Values estimated by a neural network for possibly hypothetical materials (not simulated directly)

CdS(111)A (F-43m) on KZnF3(100) (Pm-3m)
functional: ML-r2SCAN+rVV10 with HSE06 band edges
valence band offset of the film with respect to the substrate: 2.10 eV

CuAlS2(101) (I-42d) on CaGa2As2(10-14) (R-3m)
functional: ML-r2SCAN+rVV10 with HSE06 band edges
valence band offset of the film with respect to the substrate: -2.14 eV